Machine-learning estimates, not calculations

Fm-3m YH2(111) on Pmmn Cu3Sn(021) by ML-estimated r²SCAN+rVV10 => work of separation 1.66 J/m²
CoPt(001) with an In(110) overlayer by ML-estimated r²SCAN+rVV10 => work of separation 2.9 J/m²
Al$_5$C$_3$N(0001) with a ZnWO$_4$(110) overlayer by ML-estimated r²SCAN+rVV10 => work of separation 1.58 J/m²
CsCl(110) with a BaO(100) overlayer by ML-estimated r²SCAN+rVV10 => work of separation 0.41 J/m²
YVO$_4$(100) with an InSe(0001) (P6$_3$/mmc) overlayer by ML-estimated r²SCAN+rVV10 => work of separation 0.29 J/m²
SrPd$_5$(0001) with a ZrB$_{12}$(111) overlayer by ML-estimated r²SCAN+rVV10 => work of separation 4.58 J/m²
I222 Ag2BaSnSe4(001) on C2/c LuNbO4(010) by ML-estimated r²SCAN+rVV10 => work of separation 0.45 J/m²
Ti$_3$Al(10-10) with a LaPt$_2$(111) overlayer by ML-estimated r²SCAN+rVV10 => work of separation 3.37 J/m²